Rough figures, taken from calculations and perturbed at random.

As for As_Ge or As_Si at the Si0.75Ge0.25/Si(001) interface (1.69×10¹⁴ per cm²) (remark: the alloy is an ordered stand-in), the E(impurity at interface) − E(impurity in bulk Si) with approximate DFT-HSE06 comes out at -0.03 eV.
Approximate DFT-r2SCAN minimum segregation energy for the Ni(Pb) alloy at 900 K: about -1.42 eV.
This section concerns C_Ge or C_Si at the Si0.5Ge0.5/Si(001) interface (1.69×10¹⁴ per cm²) (remark: the alloy is an ordered stand-in), whose energy to transfer the dopant from the Si0.5Ge0.5 interior to the interface in approximate DFT-r2SCAN is -0.21 eV.
What does approximate DFT-r2SCAN give for the metastable (+/0) level relative to the valence band maximum of the chlorine–indium complex (Cl_Te–In_Cd) in CdTe (cadmium telluride)? about 0.20 eV.
For a system consisting of the lanthanum–oxygen complex (La_Ca–O_F) in fluorite calcium fluoride, the approximate PBE0 (+/0) level relative to the valence band maximum is about 3.67 eV.
With exchange and correlation described by approximate r²SCAN+rVV10 with HSE06 band edges, the valence band offset Ev(MgAl2Se4) − Ev(Mo0.5W0.5Se2) for Mo0.5W0.5Se2/MgAl2Se4 bilayer (remark: this method failed a lab check: barrier for holes) is about -0.60 eV.
Property: binding energy of the complex for neutral defects (energy cost of separating the pair); system: the silver–vacancy complex (Ag_Cd–V_Te) in CdTe (cadmium telluride); approximate DFT-HSE06 value: about 1.92 eV.
For the valence band offset Ev(β-Ga2O3) − Ev(β-Al1.5In0.5O3) of the junction between β-Ga2O3 and β-(Al0.75In0.25)2O3 (substrate: β-Ga2O3(010)) (remark: this method failed a lab check: barrier for holes), approximate dielectric-dependent hybrid + spin-orbit coupling yields about 0.08 eV.
